Approximate values from a learned model for real and hypothetical materials (not first-principles results):

## Ba2 Ca3 Co2 [C2/m]
ML-DFT-r2SCAN results
shear modulus: 9.9 GPa

## Ga2 Ta1 Zr3 (101) [Fmm2]
ML-DFT-r2SCAN results
work function: 3.66 eV

## NbPt3 [Pna21], (110) surface
ML-RPBE results
adsorption energy of H by RPBE: -0.34 eV

## Co1 Ga4 La1 [Pmma]
ML-DFT-r2SCAN results
mean linear thermal expansion at 300 K: 13.5 ppm/K

## Al4 S1 Sb1 Se2 [I212121]
ML-DFT-HSE06 results
estimated band gap: 0.48 eV

## Rh(111)/ScAlN2(110) [wurtzite (10-10)] interface
ML-r²SCAN+rVV10 with HSE06 band edges results
remark: this method failed a lab check
electron barrier: 2.35 eV

## B8 Hg1 Ti5 [Cmmm]
ML-DFT-r2SCAN results
estimated band gap: 0.00 eV

## SnO2(110) covered by Ge3N4(10-10), coincidence cell 4
ML-r²SCAN+rVV10 with HSE06 band edges results
valence offset (film less substrate): 1.71 eV